Output of a DFT surrogate for real and hypothetical materials (not simulated directly).

ML-r2SCAN meta-GGA predicts that the a-SiO2/a-HfO2 heterostructure with a ternary oxide interlayer of 75 cation% Ba and 25 cation% Te (remark: a learned potential made the glass; this method failed a lab check; the HfO2 is largely crystalline) has a threshold shift of -1.19 V.
ML-r2SCAN meta-GGA predicts that ZnSi8Pt7 (P4/mbm) has a phonon-limited resistivity at 300 K of 33 μΩ cm.
ML-r2SCAN+rVV10 predicts that Ac14La2Se7SO16 (P-3m1) has a bulk modulus of 89 GPa.
ML-r2SCAN meta-GGA predicts that CoAu2Ge (Fm-3m) has an estimated band gap of 0.0 eV.
ML-r2SCAN meta-GGA predicts that SrMo2Ge2 (Immm) has an energy of formation of -0.2 eV/atom.
ML-r2SCAN meta-GGA predicts that AuTi3N2 (P63/mmc) has a shear modulus of 102 GPa.
ML-r2SCAN meta-GGA gives Fe3Cr in contact with amorphous silica (remark: a learned potential made the glass) a unrelaxed work of separation of 1.6 J/m².
ML-DFT-LDA gives a (10-11)-oriented BaAuIr surface (P6_3/mmc) a work function of 3.1 eV.